Surrogate-model predictions

Q: What does ML-predicted r²SCAN+rVV10 give for Pm-3m BaNbO3(110) on Pnma SrRuO3(010)?
A: The separation work is 1.5 J m⁻².

Task: estimate the ML-predicted r²SCAN+rVV10 result for a TaSe3(001) [P21/m]/AlP(110) [F-43m] stack (remark: this method failed a lab check: work of separation).
Answer: separation work 0.5 J m⁻²